Estimates only: a machine-learned model predicted what each named method would give, and no value below is a calculation or measurement. Some random noise has been added.

For the Pt(001)/TiO2(100) (rutile structure) junction incorporating 7.4 atoms/nm² of O (remark: not checked against measurements), the ML-predicted r2SCAN impurity-modified work of separation is 0.1 J/m2.
Method: ML-predicted r2SCAN+rVV10; property: relaxed separation work; structure: a film of Bi(0001) on VC(001) (rock salt structure) with Zr at 1.9 atoms per nm² at the interface (remark: this method has passed no lab check, and failed one on pairs that react); value: 1.0 J/m2.
Q: What is the ML-predicted r2SCAN+rVV10 relaxed work of separation for Au(111) on NiSi2(110) (fluorite structure) with 7.3e14 B atoms per square centimetre where the two meet (remark: this method has passed no lab check, and failed one on pairs that react)? A: 1.9 J/m2.
Turning to the Al(111)/SrF2(110) (fluorite structure) stack with Cl at an areal density of 2.8 nm^-2 between the layers (remark: not checked against measurements), the ML-predicted r2SCAN impurity-modified work of separation amounts to 0.5 J/m2.
If you need the relaxed separation work (lower of the values for leaving the impurity on the film or on the substrate) for Cd(0001) on ZrO2(100) (polar orthorhombic hafnia structure) with Zr at a dose of 1.2e15 cm^-2 where the two meet (remark: not checked against measurements), ML-predicted r2SCAN gives about 2.00 J/m2.
[ML-predicted r2SCAN] The relaxed interfacial work of separation for the Au(111)/rock salt-type BaO(001) boundary decorated with 3.8 atoms/nm² of B (remark: not checked against measurements) is 1.7 J/m².
Note that the ML-predicted r2SCAN work of separation after relaxation for Bi(0001) on Al-ended 211 MAX-type Nb2AlC(0001) with 2.4 atoms of H per square nanometre between them (remark: not checked against measurements) is 0.7 J/m².
If ML-predicted r2SCAN+rVV10 is used for the Hf(0001)/anti-CdI2-type Ta2C(01-11) stack with 4.8 atoms of F per square nanometre between the layers (remark: this method has passed no lab check, and failed one on pairs that react), the resulting relaxed film-substrate work of separation is about 2.38 J/m2.
The short answer is that the ML-predicted r2SCAN work of separation after relaxation for the interface between Sb(0001) and NaCl(001) (rock salt structure) containing 4.8 atoms/nm² of Cl (remark: not checked against measurements) is about 0.05 J/m2.
